# Estimates from a network trained on simulations for possibly hypothetical materials

Formula, Symmetry, Functional, Effective mass of electrons [mₑ]
tetragonal Rb2CdSnTe4, I-42m, ML-r²SCAN+rVV10, 0.35